formula	symmetry	theory	ΔE_O (RPBE) [eV]
Ge$_3$Nb$_4$ (001)	C2/m	ML-RPBE	-1.3